Estimated by a model fitted to DFT

| compound | theory | remark | W_sep [J m⁻²] |
|---|---|---|---|
| P-3m1 Ag2F(10-10) on Cmcm NbB(001) | estimated r2SCAN+rVV10 | - | 2.93 |
| rutile-type GeO2(100) covered by Hf(0001) | estimated r2SCAN+rVV10 | this method failed a lab check: a work of adhesion's change between two substrates | 5.82 |
| P42/mnm IrO2(100) on P4/nmm HfSiS(001) | estimated r2SCAN+rVV10 | - | 1.54 |
| baddeleyite-type HfO2(111) covered by Li(110) | estimated r2SCAN+rVV10 | this method failed a lab check: a work of adhesion's change between two substrates | 1.24 |
| NbC(100) (Fm-3m)/NbTe4(100) (P4/mcc) interface | estimated r2SCAN+rVV10 | - | 0.68 |
| WC-terminated W2C(110) covered by Au(001) | estimated r2SCAN+rVV10 | this method has passed no lab check, and failed one on pairs that react | 3.06 |
| ε-TaN-type TaN(10−11) covered by Ga(010) | estimated r2SCAN+rVV10 | this method has passed no lab check, and failed one on pairs that react | 2.19 |
| Zr5Te4(100) (I4/m)/HfN(100) (Fm-3m) interface | estimated r2SCAN+rVV10 | - | 0.77 |
| MgGa2O4(001) covered by Sr(001) | estimated r2SCAN+rVV10 | this method failed a lab check: a work of adhesion's change between two substrates | 1.18 |
| SrCO3(101) (Pnma)/TiS3(001) (P2_1/m) interface | estimated r2SCAN+rVV10 | - | 0.27 |
| ZrTe(10-10) (P-6m2)/LaCd(110) (Pm-3m) interface | estimated r2SCAN+rVV10 | - | 1.44 |
| Pm-3m ScPd3(100) on Fd-3m HfW2(111) | estimated r2SCAN+rVV10 | - | 4.75 |
| TiRu(111) (Pm-3m)/TaIrTe4(001) (Pmn2_1) interface | estimated r2SCAN+rVV10 | - | 2 |
| BaAg2(011) (Imma)/ZnF2(100) (P4_2/mnm) interface | estimated r2SCAN+rVV10 | this method failed a lab check: work of separation | 0.97 |
| Li2ZrF6(10-10) (P-31m)/Ba2ZnAs2(010) (Ibam) interface | estimated r2SCAN+rVV10 | - | 0.62 |
| Ni3Sn4(100) (C2/m)/Pt3Te4(0001) (R-3m) interface | estimated r2SCAN+rVV10 | - | 1.45 |
| F-43m InP(100) on Fm-3m MgS(100) | estimated r2SCAN+rVV10 | - | 0.45 |
| SrPd5(10-10) (P6/mmm)/RuAl(100) (Pm-3m) interface | estimated r2SCAN+rVV10 | - | 4.23 |
| Fm-3m Cu(100) on Pna21 MgSiN2(100) | estimated r2SCAN+rVV10 | this method failed a lab check: work of separation | 1.87 |
| WO3(010) covered by La(001) | estimated r2SCAN+rVV10 | this method failed a lab check: a work of adhesion's change between two substrates | 3.28 |
| Y-terminated YB2(0001) covered by Pt(001) | estimated r2SCAN+rVV10 | this method has passed no lab check, and failed one on pairs that react | 5.26 |
| AlSb(100) (F-43m)/SrS(100) (Fm-3m) interface | estimated r2SCAN+rVV10 | - | 0.77 |
| Ti-terminated TiB2(0001) covered by Au(001) | estimated r2SCAN+rVV10 | this method has passed no lab check, and failed one on pairs that react | 4.43 |
| Ir(110) (Fm-3m)/HfSi2(010) (Cmcm) interface | estimated r2SCAN+rVV10 | - | 6.32 |